# Output of a DFT surrogate for possibly hypothetical materials

* Cu2SiS3 (#44): ML-r2SCAN+rVV10 shear modulus 38.6 GPa
* Sc2Hf2B3(0001) surface (#164): ML-DFT (r2SCAN) work function 3.96 eV